Estimates, from a fitted model

For each compound: ML-estimated c-axis lattice constant [Å]; ML-estimated formation enthalpy per atom [eV per atom]; ML-estimated bulk modulus [GPa]
Co2 P5 Pr4 (No. 164): 11.73 -1.34 90
La2O3Fe2S1.3Se0.7 (No. 139): 19.55 -2.36 90
R-3m AgCoSe2: 19.26 -0.29 75
B2 La3 Pt7 (No. 166): 13.41 -0.94 150
C1 F1 Na1 O3 Sr1 (No. 187): 4.386 -2.62 54
P-6m2 LaAgSn: 7.10 -0.64 62
Fe0.84Hg0.21Te (No. 129): 9.91 -0.15 30
P6322 Co0.255Pd0.765Ta3S6: 12.48 -1.12 100